Surrogate-model predictions

At the ML-estimated HSE06 level, a Hf–vacancy defect pair (Hf_{O}–V_{O}) in ferroelectric orthorhombic HfO2 shows an Eb (energy cost of separating the pair) for Hf_{O}^2- + V_{O}^1- ⇌ (Hf_{O}-V_{O})^3- of 1.36 eV.
According to ML-predicted HSE06, N on C's site next to interstitial Cu in 4H-SiC in P63mc has an Eb (energy cost of separating the pair) for neutral pair from neutral constituents of 1.62 eV.
At the ML-HSE06 level, a vacancy–Mn defect pair (V_{Al}–Mn_{i}) in theta-Al2O3 in C2/m shows an Eb (energy cost of separating the pair) for neutral pair from neutral constituents of 9.04 eV.